Estimates from a network trained on simulations (not first-principles results).

With ML-r2SCAN+rVV10 with HSE06 band edges, we obtain for Pt(111) on CeO2(111) (fluorite structure) an electron barrier of 1.0 eV.
With ML-r2SCAN+rVV10 with HSE06 band edges, we obtain for cadmium(0001) on top of lanthanum indate (100) (orthorhombic perovskite structure) an electron barrier of 1.3 eV.
With ML-r2SCAN+rVV10 with HSE06 band edges, we obtain for In(101) on La2SiO5(100) (X1 oxyorthosilicate structure) an electron barrier of 2.2 eV.
Calculations on palladium(001) on top of tungsten trioxide (010) (monoclinic tungsten trioxide structure) with ML-r2SCAN+rVV10 with HSE06 band edges yield an electron barrier of 0.1 eV.
Calculations on zinc(0001) on top of calcium fluoride (110) (fluorite structure) with ML-r2SCAN+rVV10 with HSE06 band edges yield an electron barrier of 4.1 eV.
With ML-r2SCAN+rVV10 with HSE06 band edges, we obtain for iridium(001) on top of yttrium oxide (110) (bixbyite structure) an electron barrier of 2.7 eV.
Calculations on tin(100) on top of calcium molybdate (112) (scheelite structure) with ML-r2SCAN+rVV10 with HSE06 band edges yield an electron barrier of 0.7 eV.
With ML-r2SCAN+rVV10 with HSE06 band edges, we obtain for tantalum(110) on top of germanium dioxide (101) (rutile structure) an electron barrier of 0.4 eV.